Estimates for ideal, clean interfaces

bcc Cr (111) on a CdI2-type PdTe2 (0001) substrate
functional: ML-predicted r²SCAN+rVV10
work of separation: 2.9 J/m²

B2 PrCd (111) on a cubic ThN (111) substrate
functional: ML-predicted r²SCAN+rVV10
work of separation: 2 J/m²

hexagonal Mg (0001) on a cubic ZrMo2 (100) substrate
functional: ML-predicted r²SCAN+rVV10
work of separation: 2.4 J/m²

body-centered cubic K (100) on a cubic YH2 (110) substrate
functional: ML-predicted r²SCAN+rVV10
work of separation: 0.6 J/m²

TiSi2 (010) [Fddd] on an orthorhombic YSi (010) substrate
functional: ML-predicted r²SCAN+rVV10
work of separation: 2.2 J/m²

B2 NdCd (100) on a B1 NdS (100) substrate
functional: ML-predicted r²SCAN+rVV10
work of separation: 1.2 J/m²

cubic Ir (111) on a hexagonal Pm (0001) substrate
functional: ML-predicted r²SCAN+rVV10
work of separation: 4.4 J/m²

tetragonal NbP (101) on an inverse perovskite Ti3AlN (111) substrate
functional: ML-predicted r²SCAN+rVV10
work of separation: 3.9 J/m²

P6422 TaSi2(10-10) on Pm-3n V3Ge(110)
functional: ML-predicted r²SCAN+rVV10
work of separation: 5.7 J/m²

P41212 TeO2(110) on Cmc21 Rb2Se3(110)
functional: ML-predicted r²SCAN+rVV10
work of separation: 0.7 J/m²

Fm-3m LaSe(100) on Imma Zn2SnO4(001) [spinel (100)]
functional: ML-predicted r²SCAN+rVV10
remark: this method failed a lab check: work of separation
work of separation: 2.2 J/m²

Fm-3m HfB12(110) on Ama2 Sr2SnS4(100)
functional: ML-predicted r²SCAN+rVV10
remark: this method failed a lab check: work of separation
work of separation: 1.3 J/m²

P-421c Pd4Se(001) on Cmc21 Ge2ON2(110)
functional: ML-predicted r²SCAN+rVV10
remark: this method failed a lab check: work of separation
work of separation: 2.2 J/m²

Td-TaIrTe4 (001) on a cubic ScPt3 (110) substrate
functional: ML-predicted r²SCAN+rVV10
work of separation: 1.8 J/m²

tetragonal Pd4S (110) on an orthorhombic MgB4 (101) substrate
functional: ML-predicted r²SCAN+rVV10
remark: this method failed a lab check: work of separation
work of separation: 3.5 J/m²

P63/mmc AuSn(10-10) on P4/nmm Ta2Se(001)
functional: ML-predicted r²SCAN+rVV10
work of separation: 0.6 J/m²

rhombohedral KLaS2 (10-11) on a cubic Na2S (111) substrate
functional: ML-predicted r²SCAN+rVV10
work of separation: 0.4 J/m²

tetragonal Cu2CdGeSe4 (001) on a cubic BaZrO3 (100) substrate
functional: ML-predicted r²SCAN+rVV10
work of separation: 0.8 J/m²

trigonal Sb2Te (0001) on a rhombohedral NaRhO2 (10-14) substrate
functional: ML-predicted r²SCAN+rVV10
remark: this method failed a lab check: work of separation
work of separation: 0.7 J/m²

B2 TbZn (110) on a cubic MgS (100) substrate
functional: ML-predicted r²SCAN+rVV10
remark: this method failed a lab check: work of separation
work of separation: 1 J/m²

CsCl-type TbMg (100) on a cubic YP (100) substrate
functional: ML-predicted r²SCAN+rVV10
work of separation: 1.8 J/m²

hexagonal Ti (10-11) on a tetragonal Y2BiO2 (001) substrate
functional: ML-predicted r²SCAN+rVV10
work of separation: 3.2 J/m²

face-centered cubic Al (100) on an orthorhombic Sr2Ge (001) substrate
functional: ML-predicted r²SCAN+rVV10
remark: this method failed a lab check: work of separation
work of separation: 1.2 J/m²

hexagonal YB2 (11-20) on a cubic ScAl3 (100) substrate
functional: ML-predicted r²SCAN+rVV10
work of separation: 2.7 J/m²